Compound & Space group & Method & Result \\
\hline
tetragonal Na$_3$Br$_4$ & I$\bar{4}$2d, no. 122 & ML-r2SCAN & bulk modulus B$_0$ 16.1 GPa \\
triclinic NaCaB$_5$O$_6$(OH)$_6$·5H$_2$O(001) & P$\bar{1}$, no. 2 & ML-r²SCAN+rVV10 & IP 6.40 eV \\